Estimates for ideal, clean interfaces

the iridium(001)/calcium carbonate (10−14) interface was studied in ML-r2SCAN+rVV10 (remark: this method failed a lab check: a work of adhesion's change between two substrates), where its work of separation equals 0.9 J/m². I-4 Ti3Ge(101) on P6/mmm AlB2(0001) was studied in ML-r2SCAN+rVV10, where its work of separation equals 4.69 J/m². Within ML-r2SCAN+rVV10, the orthorhombic SRO(010)/tetragonal tungsten disilicide (110) interface is found to have a work of separation of 2.71 J/m². Within ML-r2SCAN+rVV10, the 413 MAX phase AlTi4N3(0001)/rhombohedral Ba2NF(0001) interface (remark: this method failed a lab check: work of separation) is found to have a work of separation of 1.46 J/m². the rhombohedral bismuth(0001)/orthorhombic diniobium carbide (100) interface was studied in ML-r2SCAN+rVV10, where its work of separation equals 2.09 J/m². the orthorhombic La4O4Se3(100)/rhombohedral RbTmS2(0001) interface was studied in ML-r2SCAN+rVV10, where its work of separation equals 0.59 J/m². the cubic MgPd(111)/B20 PdGa(111) interface was studied in ML-r2SCAN+rVV10, where its work of separation equals 2.92 J/m². the L10 platinum manganese (110)/trigonal actinium oxide (0001) interface was studied in ML-r2SCAN+rVV10 (remark: this method failed a lab check: work of separation), where its work of separation equals 1.61 J/m². the hexagonal ruthenium(0001)/hexagonal gallium(II) sulfide (0001) interface was studied in ML-r2SCAN+rVV10 (remark: this method failed a lab check: work of separation), where its work of separation equals 1.21 J/m². Within ML-r2SCAN+rVV10, Pm-3m ScPt(110) on I41/a SrWO4(001) (remark: this method failed a lab check: work of separation) is found to have a work of separation of 1.22 J/m². Fm-3m CaTe(100) on Pnma MgB4(101) was studied in ML-r2SCAN+rVV10, where its work of separation equals 1.04 J/m². Within ML-r2SCAN+rVV10, Pm-3m ScRh3(110) on F-43m CuBr(110) (remark: this method failed a lab check: work of separation) is found to have a work of separation of 1.82 J/m². P4/mmm CuAu(001) on Pm-3m CsPbCl3(100) was studied in ML-r2SCAN+rVV10 (remark: this method failed a lab check: work of separation), where its work of separation equals 0.84 J/m². the oP10-CrB4(100)/D03 triiron silicide (110) interface was studied in ML-r2SCAN+rVV10, where its work of separation equals 4.63 J/m². the tetragonal tantalum arsenide (001)/orthorhombic dimolybdenum carbide (111) interface was studied in ML-r2SCAN+rVV10, where its work of separation equals 4.55 J/m². Within ML-r2SCAN+rVV10, the rhombohedral SrSn2As2(0001)/tetragonal molybdenum dioxide (101) interface is found to have a work of separation of 0.86 J/m².